Machine-learning estimates, not calculations

ML-estimated r2SCAN run on Y3Al5O12 [Ia-3d], Se_O–V_O complex, q = +2, garnet finished: migration barrier = 2.12 eV
ML-predicted HSE06 run on β-Si3N4, nearest-neighbor pair of an extra, interstitial C atom and a Ca atom occupying a Si site finished: energy gain upon Ca_Si(-1) + C_i(+1) → Ca_Si–C_i(0) = 2.72 eV
ML-predicted HSE06 run on α-Al2O3, Mg substituting for Al adjacent to W on the Al sublattice (remark: shallow levels aren't counted) finished: energy of the -1/-2 transition above the valence band top = 7.02 eV
ML-predicted HSE06 run on diamond-cubic Ge [Fd-3m], In_Ge-Pd_Ge pair (remark: shallow levels aren't counted) finished: location of ε(0/-1) above the valence band edge = 0.33 eV
surrogate HSE06 run on monoclinic HfO2, complex of substitutional sodium on the hafnium sublattice and tin on the hafnium site finished: pair binding energy (Na_Hf(-3) + Sn_Hf(-2) → Na_Hf–Sn_Hf(-5)) = -0.96 eV
ML-predicted HSE06 run on zinc-blende GaSb, magnesium at a gallium site beside carbon at an antimony site finished: binding energy (positive if they attract) (C_Sb(-1) + Mg_Ga(-1) → C_Sb–Mg_Ga(-2)) = 0.21 eV
ML-predicted HSE06 run on rutile GeO2, Co_int with charge +3 finished: long-range migration barrier = 2.06 eV
estimated HSE06 run on monoclinic ZrO2, Nb at a Zr site beside a Li_Zr substitution finished: binding energy of the neutral pair = 3.11 eV
ML-predicted HSE06 run on bulk hexagonal BN, 1NN complex of one I atom in place of a host N atom with one Co atom in an interstitial position (remark: shallow levels aren't counted) finished: +3/+1 thermodynamic level (from VBM) = 2.1 eV
ML-estimated HSE06 run on anatase TiO2, Ta_Ti-W_Ti pair finished: binding energy (positive if they attract) (Ta_Ti(+1) + W_Ti(+1) → Ta_Ti–W_Ti(+2)) = -0.09 eV
ML-predicted HSE06 run on 4H-SiC, Pd occupying one C site next to O substituting for C (remark: shallow levels aren't counted) finished: transition level above valence band (+1/0) = 1.68 eV
ML-estimated HSE06 run on InGaZnO4 [P2/m], Sc_Zn-Zn_Ga pair, an ordered alloy finished: neutral binding energy = 2.8 eV
ML-estimated HSE06 run on diamond, Zn_C substitutional defect as a nearest neighbour of a single Cl atom replacing C finished: binding energy evaluated at mid-gap = 5.18 eV
ML-HSE06 run on zinc-blende InP, B_In substitutional defect next to substitutional B on the In site finished: binding energy (positive if they attract) (B_In(0) + B_In(0) → B_In–B_In(0)) = -0.24 eV
ML-predicted HSE06 run on wurtzite GaN, C on N's site next to Cl on N's site finished: binding energy (positive if they attract) (C_N(-1) + Cl_N(+2) → C_N–Cl_N(+1)) = 1 eV
ML-predicted r2SCAN run on BAs [F-43m], Pt interstitial [0], zinc-blende finished: migration barrier = 1.21 eV
estimated r2SCAN run on Ag [Fm-3m], Zr migration by the vacancy mechanism, fcc, on Ag's site, paired with a vacancy of Ag finished: diffusion barrier = 0.72 eV
estimated HSE06 run on alpha-quartz SiO2, nearest-neighbour pair of Se at a site normally held by O and a single P atom replacing Si finished: binding energy for P_Si(+1) + Se_O(0) → P_Si–Se_O(+1) = 0.36 eV
estimated HSE06 run on 2H-WSe2 [P63/mmc], Cl-on-Se substitution directly beside an extra Na atom between lattice sites (remark: shallow levels aren't counted) finished: location of ε(+2/+1) above the valence band edge = 0.91 eV
surrogate r2SCAN run on CdTe [F-43m], Pt_int(+1), zinc-blende finished: long-range migration barrier = 0.47 eV
ML-predicted HSE06 run on fluorite CaF2, Cr at an interstitial site with a single Si atom replacing Ca as its nearest neighbour finished: pair binding energy (Si_Ca(-1) + Cr_i(0) → Si_Ca–Cr_i(-1)) = 2.28 eV
ML-HSE06 run on wurtzite ZnO, Ge on Zn's site next to interstitial Na (remark: shallow levels aren't counted) finished: ε(+3/+1) referenced to the valence band edge = 1.9 eV
surrogate HSE06 run on HfZrO4 [Pc], empty Zr lattice site and Sc occupying one Zr site side by side, an ordered alloy finished: binding energy (positive if they attract) (Fermi level at mid-gap) = -0.48 eV
surrogate HSE06 run on sphalerite (ZnS), Ag atom occupying a Zn site paired with K in place of one Zn atom finished: fixed-charge binding energy (q = -2) = -0.34 eV
ML-HSE06 run on α-BeO, Li_Be-V_Be pair (remark: shallow levels aren't counted) finished: ε(0/-1) referenced to the valence band edge = 1.71 eV
surrogate HSE06 run on ZB GaAs, Mo_Ga-Y_Ga pair finished: neutral binding energy = 0.1 eV
estimated HSE06 run on w-AlN, Si on Al's site next to interstitial Li (remark: shallow levels aren't counted) finished: ε(+2/0) referenced to the valence band edge = 4.53 eV
estimated HSE06 run on bulk 2H-WS2, one Li atom in an interstitial position and the Co interstitial on neighbouring sites finished: defect-pair binding energy for Co_i(0) + Li_i(+1) + e⁻ → Co_i–Li_i(0) = 0.08 eV
estimated HSE06 run on zinc-blende GaP [F-43m], one Ti atom in place of a host Ga atom immediately neighbouring the C-on-Ga substitution finished: binding energy at E_F = the conduction band's bottom = 0.1 eV
ML-estimated HSE06 run on bixbyite In2O3, V_O-Cr_i complex (remark: shallow levels aren't counted) finished: ε(+5/+4) referenced to the valence band edge = 0.82 eV
surrogate HSE06 run on hafnon (HfSiO4), Be on Si's site next to interstitial H (remark: shallow levels aren't counted) finished: transition level above valence band (0/-1) = 1.19 eV
estimated HSE06 run on rutile SnO2 [P42/mnm], interstitial Be and interstitial Be on neighbouring sites finished: pair binding energy at total charge +2 = -0.43 eV